ML estimates for possibly hypothetical materials:

TiAg5Hg in P4mm | ML-r²SCAN | reflectance (650 nm): 62 %